According to ML-DFT-r2SCAN, SnV4TiHf2B4C3 [Immm, No. 71] has an imaginary part of the interband dielectric function at 1.5 eV of 26. At the ML-DFT-r2SCAN level, Yb2Ti2O7 [Fd-3m] shows a cohesive energy with SOC of 6.5 eV/atom.